Estimated by a model fitted to DFT

2H-MoS2 (space group P63/mmc, No. 194), complex of Mo-site Si and Mo-site Cu; ML-HSE06 (remark: shallow levels aren't counted); (−/2−) thermodynamic transition level above the valence band edge: 0.57 eV